Estimated by a model fitted to DFT

orthorhombic Si2N2O, complex of a vacancy on the N site and a Be atom at an interstitial site; surrogate HSE06; binding energy (positive if they attract) (v_N(+1) + Be_i(+2) → v_N–Be_i(+3)) -0.91 eV
CdTe [F-43m], Mn_Cd–V_Cd complex, q = -2, zinc-blende; ML-estimated r2SCAN; kinetic barrier to long-range diffusion 1.24 eV
monoclinic HfO2, one N atom in place of a host O atom adjacent to the Lu-on-Hf substitution; ML-estimated HSE06; energy released by the reaction Lu_Hf(-1) + N_O(+3) → Lu_Hf–N_O(+2) 1 eV
HfZrO4 [Pc], S on O's site next to Sr on Hf's site, an ordered alloy; surrogate HSE06 (remark: shallow levels aren't counted); transition level above valence band (+4/+2) 1.59 eV
rutile TiO2, Nb_Ti substitutional defect immediately neighbouring one C atom in place of a host Ti atom; ML-estimated HSE06; stabilization energy of the pair in C_Ti(-2) + Nb_Ti(+1) → C_Ti–Nb_Ti(-1) 0.29 eV
Si [Fd-3m], Re migration by the interstitial mechanism, diamond-cubic, charge +2; ML-predicted r2SCAN; long-range migration barrier 1.23 eV
α-Al2O3, complex of a single Al vacancy and one C atom in place of a host O atom at nearest-neighbour separation; surrogate HSE06; binding energy (positive if they attract) (between neutral defects) 7.72 eV
crystalline InGaZnO4, with Ga and Zn ordered in rows, Hf on the In sublattice adjacent to the Na-on-Ga substitution; surrogate HSE06; reaction energy gain for Hf_In(+1) + Na_Ga(-1) → Hf_In–Na_Ga(0) 0.54 eV
wurtzite AlN, Lu on Al's site next to Ti on Al's site; estimated HSE06 (remark: shallow levels aren't counted); transition level below conduction band (0/-1) 0.79 eV
2H-WSe2, complex of N substituting for Se and Si on the Se site; ML-HSE06 (remark: shallow levels aren't counted); -1/-2 thermodynamic level below the CBM 0.34 eV
3C-SiC, P-on-Si substitution paired with an interstitial Cr atom at nearest-neighbour distance; ML-HSE06 (remark: shallow levels aren't counted); location of ε(+2/+1) above the valence band edge 1.46 eV
zinc-blende GaAs, substitutional Si on the As site immediately neighbouring substitutional Ta on the Ga site; ML-HSE06 (remark: shallow levels aren't counted); ε(0/-1) − E_V 1.31 eV
HfSiO4 [I41/amd], V_Hf-Mn_i pair; surrogate HSE06; fixed-charge binding energy (q = +3) 4.57 eV
zinc-blende InP, Zn substituting for In beside As in place of one In atom; surrogate HSE06; binding energy evaluated at the conduction band's bottom 0.06 eV
fcc Ni, Ca on Ni moving with a neighbouring V_Ni; ML-r2SCAN; activation energy for migration 1.49 eV
cubic Sc2O3, one F atom in an interstitial position and substitutional Mg on the Sc site side by side; ML-estimated HSE06 (remark: shallow levels aren't counted); transition level above valence band (-1/-2) 1.68 eV
BN [F-43m], K_B-V_B pair; ML-HSE06 (remark: shallow levels aren't counted); transition level above valence band (+2/+1) 0.3 eV
2H-WS2, nearest-neighbour pair of one Mg atom in place of a host W atom and In occupying one W site; ML-estimated HSE06 (remark: shallow levels aren't counted); transition level above valence band (-1/-2) 0.59 eV
alpha-GaN, Mg at a site normally held by Ga and the P_Ga substitutional defect on neighbouring sites; ML-predicted HSE06; complex binding energy for total charge +1 1.06 eV
quartz-type GeO2, nearest-neighbour pair of the Ti-on-Ge substitution and the Ti-on-Ge substitution; ML-predicted HSE06; neutral complex dissociation energy 0.04 eV
zinc-blende BAs, nearest-neighbour configuration of F at an interstitial site and the H_i defect; estimated HSE06 (remark: shallow levels aren't counted); 0/-1 level relative to the VBM 1.54 eV
alpha-quartz SiO2 [P3221], complex of an Ag atom occupying a Si site and Fe substituting for Si; estimated HSE06; charge-conserving binding energy for Ag_Si(-3) + Fe_Si(-1) → Ag_Si–Fe_Si(-4) -1.85 eV
rutile SnO2 [P42/mnm], 1NN complex of the Hf-on-Sn substitution with Sc occupying one Sn site; ML-estimated HSE06 (remark: shallow levels aren't counted); transition level above valence band (+2/+1) 0.03 eV
rock-salt MgO, first-neighbour pair formed by substitutional C on the Mg site and a vacancy left by a missing O atom; ML-HSE06; Fermi-level-dependent binding energy at mid-gap 0.62 eV
β-Ga2O3, extra N atom between lattice sites next to Si occupying one Ga site; ML-predicted HSE06; binding energy for all-neutral constituents 1.99 eV
β-Si3N4, scandium replacing a silicon atom next to substitutional zinc on the silicon sublattice; ML-HSE06 (remark: shallow levels aren't counted); transition level above valence band (-2/-3) 2.45 eV
SiGe, Cr_int in the 0 charge state, ordered zinc-blende; ML-r2SCAN; diffusion barrier 1.03 eV
cubic In2O3, F_i-N_i complex; estimated HSE06; binding energy of the -1 complex 0.33 eV
diamond (C), complex of substitutional Se on the C site and substitutional N on the C site at nearest-neighbour separation; ML-estimated HSE06; association energy for N_C(-1) + Se_C(0) → N_C–Se_C(-1) 2.43 eV
monoclinic ZrO2, substitutional S on the O site directly beside Ti substituting for Zr; surrogate HSE06; energy released by the reaction S_O(0) + Ti_Zr(-2) → S_O–Ti_Zr(-2) 0.62 eV
2H-MoS2 [P63/mmc], nearest-neighbor pair of P at a S site and a Hf atom occupying a Mo site; surrogate HSE06; complex binding energy, Hf_Mo(-2) + P_S(-1) → Hf_Mo–P_S(-3) -1.09 eV
diamond-cubic Ge [Fd-3m], Te-on-Ge substitution and one H atom in an interstitial position on neighbouring sites; ML-estimated HSE06; binding energy of the neutral pair 1.82 eV